amorphous Ta₀.₇₇Ba₀.₁₆Bi₀.₀₇O₂.₁₉ by ML-DFT-r2SCAN (remark: a learned potential made the glass) → static dielectric constant 18.5
amorphous Si₀.₈₂Sc₀.₁Mg₀.₀₈OxNy (N/(N+O) = 0.18) by ML-DFT-r2SCAN (remark: a learned potential made the glass) → estimated electronic gap counting tail states 3.51 eV
single-layer gallium telluride supported on cadmium(0001) by ML-r2SCAN+rVV10 → unrelaxed work of separation W_sep 0.35 J/m²
titanium aluminide/silicon(100) Schottky junction, with O segregation by ML-r2SCAN with HSE06 band edges (remark: this method failed a lab check) → φBn 0.32 eV
Gd₄Er₃Sc₆Hg₅Ir₂ [Cmcm] by ML-r2SCAN+rVV10 (remark: 4f levels left out) → estimated band gap 0.00 eV
Zr₂Pt₃Au [P4mm] by ML-DFT-r2SCAN → ΔHf -1.05 eV per atom
Ca₇MgSc₈B₈O₃₂ [P2₁/m] by ML-DFT-r2SCAN → low-frequency dielectric constant 14.3
amorphous As₁₂Nb₁₇Se₆₃Sn₈ by ML-r2SCAN+rVV10 (remark: a learned potential made the glass) → Young's modulus 23.5 GPa
NbGa3 on AlSb(001) by ML-r2SCAN with HSE06 band edges (remark: this method failed a lab check) → φBn 0.96 eV
Pt₃SeS₈ [Pbam] by ML-DFT-HSE06 → estimated band gap 1.39 eV
(101̄0)-oriented Sc₃AgSiS₇ surface [P6₃], from the bulk band edges by ML-DFT-r2SCAN → valence band maximum below the vacuum level 5.95 eV
BiInS₃ [Pnma], hydrogen interstitial by ML-DFT-HSE06 (remark: further charges may be stable) → (1+/0) defect level above the top of the valence band 2.15 eV
amorphous zirconia covered by Ir₃Rh, with 4.5 O/nm² at the interface by ML-DFT-r2SCAN (remark: a learned potential made the glass; this method failed a lab check) → gate electrode EWF 5.43 eV
ThHfO₄ [I4₁/a] by ML-DFT-r2SCAN → elastic shear modulus 50 GPa
amorphous Si0.9Nb0.1O1.76N0.2 on monolayer WSe2 by ML-r2SCAN with hybrid band edges (remark: a learned potential made the glass; this method failed a lab check) → conduction band offset (Si₀.₉Nb₀.₁O₁.₇₆N₀.₂ relative to WSe₂) 1.21 eV
K₆MgBr₈ [Fm3̄m] by ML-r2SCAN, quasi-harmonic to first order → direction-averaged linear expansion coefficient αL(300 K) computed with the r2SCAN functional 33.8 ×10⁻⁶ K⁻¹
amorphous As71La29 oxide by ML-DFT-r2SCAN (remark: a learned potential made the glass) → energy of formation -2.35 eV per atom
amorphous Ge25Ga2Te73 by ML-r2SCAN+D3 (remark: a learned potential made the glass) → energy of formation 0.06 eV per atom
Ba2Y4CuPtO10 [Cmmm] by ML-DFT-HSE06 → high-frequency dielectric constant 4.46
Sc₉V₄W₉O₄₆ [P3] by ML-r2SCAN+U → estimated band gap 0.79 eV
single-layer germanium monosulfide supported on zirconium(0001) by ML-r2SCAN+rVV10 → unrelaxed work of separation W_sep 5.23 J/m²
Ba₄SnRu₃O₁₂ [P2/m] by ML-DFT-r2SCAN → low-frequency dielectric constant 25.9
amorphous SrO-SiO₂ (31 mol% SiO₂, balance SrO) by ML-r2SCAN+rVV10 (remark: a learned potential made the glass) → Young's modulus 60 GPa
ZrSc₂W₂MoO₁₄ [P2₁/m] by ML-DFT-HSE06 → estimated band gap 3.91 eV